Machine-learning estimates, not calculations

| compound | space group | case | method | result |
|---|---|---|---|---|
| rutile TiO2 | - | N_i-Be_i associate | ML-predicted HSE06 | binding energy (positive if they attract) (Be_i(+2) + N_i(+3) → Be_i–N_i(+5)) 0.16 eV |
| wurtzite AlN | P63mc | Sc on Al's site next to interstitial vanadium (V, which isn't a vacancy) | ML-HSE06 | binding energy (positive if they attract) (between neutral defects) 0.64 eV |
| zinc-blende Si0.5Ge0.5 | F-43m, no. 216 | B_Si-Al_Ge associate, alloy in an ordered configuration | ML-predicted HSE06 | binding energy (positive if they attract) (Al_Ge(-1) + B_Si(-1) + 2 h⁺ → Al_Ge–B_Si(0)) -0.1 eV |
| baddeleyite-type HfO2 | - | C_i-Mn_Hf associate | ML-estimated HSE06 | binding energy (positive if they attract) (Mn_Hf(-3) + C_i(-2) → Mn_Hf–C_i(-5)) -0.86 eV |
| zinc-blende GaAs | - | Ti_Ga-Li_Ga associate | estimated HSE06 | binding energy (positive if they attract) (Li_Ga(-2) + Ti_Ga(0) → Li_Ga–Ti_Ga(-2)) 0.1 eV |
| sinoite (Si2N2O) | - | O_N-Ba_Si associate | surrogate HSE06 | binding energy (positive if they attract) (Ba_Si(-2) + O_N(+1) → Ba_Si–O_N(-1)) 3.62 eV |
| α-quartz SiO2 | - | Nb_Si-Cd_Si associate | ML-estimated HSE06 | binding energy (positive if they attract) (Fermi level at mid-gap) 2.28 eV |
| bixbyite In2O3 | Ia-3, no. 206 | Ti_In-Se_O associate | estimated HSE06 | binding energy (positive if they attract) (Fermi level at the conduction band's bottom) 0.14 eV |
| θ-Al2O3 | - | Fe_i-Br_O associate | surrogate HSE06 | binding energy (positive if they attract) (Br_O(+1) + Fe_i(0) → Br_O–Fe_i(+1)) 0.36 eV |
| MgO | Fm-3m, no. 225 | Li_i-P_O associate | estimated HSE06 | binding energy (positive if they attract) (P_O(+3) + Li_i(+1) → P_O–Li_i(+4)) -0.7 eV |
| alpha-quartz GeO2 | P3121, no. 152 | Y_Ge-Cu_Ge associate | estimated HSE06 | binding energy (positive if they attract) (Cu_Ge(-1) + Y_Ge(0) → Cu_Ge–Y_Ge(-1)) 1.51 eV |
| tetragonal SrTiO3 | I4/mcm | Ge on Ti's site next to interstitial Ni | ML-predicted HSE06 | binding energy (positive if they attract) (between neutral defects) 0.11 eV |
| 4H-SiC | P63mc | N on C's site next to Ti on C's site | ML-predicted HSE06 | binding energy (positive if they attract) (between neutral defects) 0.82 eV |
| m-ZrO2 | - | Na_Zr-Be_Zr associate | ML-predicted HSE06 | binding energy (positive if they attract) (between neutral defects) 2.29 eV |
| c-Si | - | Pt_Si-Pd_Si associate | ML-estimated HSE06 | binding energy (positive if they attract) (Pd_Si(0) + Pt_Si(0) → Pd_Si–Pt_Si(0)) 1.22 eV |
| zinc-blende InP | F-43m, no. 216 | Zr_In-Sn_In associate | ML-HSE06 | binding energy (positive if they attract) (Sn_In(+1) + Zr_In(+1) → Sn_In–Zr_In(+2)) -0.28 eV |